Rough figures, taken from calculations and perturbed at random.

For a Li–Hf defect pair (Li_Ga–Hf_Ga) in monoclinic Ga2O3, the approximate HSE06 pair binding energy for (Hf_Ga–Li_Ga)^{×} formed from Hf_Ga^{•} + Li_Ga′ (energy cost of separating the pair) is about 0.53 eV.
Evaluating the migration barrier along [0 0 1] for Cu_i diffusion in tetragonal SnO2 (P42/mnm, tetragonal, rutile, singly positive) with approximate HSE06 gives 0.57 eV.
In the case of a H–vacancy defect pair (H_i–Vac_Si) in orthorhombic Si2N2O (Cmc21, orthorhombic) (remark: v_Si–H_i(-3) may not be converged; the host may rearrange around v_Si(-2); v_Si can rearrange into a lower defect), the pair binding energy for (Vac_Si–H_i)′′′ formed from Vac_Si′′ + H_i′ (energy cost of separating the pair) from approximate HSE06 is about 4.61 eV.
Applied to the 2D heterostructure GaSe/GeI2 (remark: this method failed a lab check: barrier for holes), approximate r²SCAN+rVV10 with HSE06 band edges gives the E_v(GeI2) - E_v(GaSe) as -0.14 eV.
Density functional theory with approximate HSE06 puts the energy barrier for migration within the (0 0 1) plane for S migration by the vacancy mechanism in La2O3 (P-3m1, hexagonal, on O's site, paired with a vacancy of O, charge 0) (remark: At the highest saddle the closed shell isn't the lowest electronic state; In r2SCAN a state with 2 unpaired electrons is lower at the lowest form or the saddle, and no path was calculated in it) at 3.46 eV.
For the Si–vacancy pair moving on the Ta sublattice in cubic TaC (Fm-3m, cubic, rock-salt) (remark: The lowest form has the vacancy as far from the guest as the definition allows, so they may repel, and be kept together only by the definition), the energy of the highest saddle point for an impurity jump at the approximate r2SCAN level of theory is about 1.31 eV.
Estimated intergranular segregation free energy for Pd solute in Ni at 550 K (approximate r2SCAN): about -0.3 eV.
For a vacancy–Al defect pair (Vac_O–Al_Mg) in MgO, approximate r2SCAN gives the lowest energy found relative to the nearest-neighbour configuration for defects 3.64 Å apart in charge state +3 as -0.3 eV.
For P migration by the interstitial mechanism in ZrSiO4 (I41/amd, zircon-type, charge -1), the upper-bound estimate of the three-dimensional migration energy barrier at the approximate r2SCAN level of theory is about 1.50 eV.
The entry for a Te–S defect pair (Te_Si–S_Si) in Si records the approximate HSE06 pair binding energy for neutral defects (energy cost of separating the pair) as 2.60 eV.
The approximate HSE06 result for the metastable (2+/+) defect level above the top of the valence band of a P–Ca defect pair (P_N–Ca_Ga) in GaN (remark: Ca_Ga–P_N can rearrange into a lower defect) is 0.1 eV.
In approximate HSE06 + SOC, the E_c(In0.8125Ga0.1875P) - E_c(In0.9375Ga0.0625P) associated with InxGa1−xP (x = 0.9375)/InxGa1−xP (x = 0.8125) grown on InP(110) is about 0.07 eV.
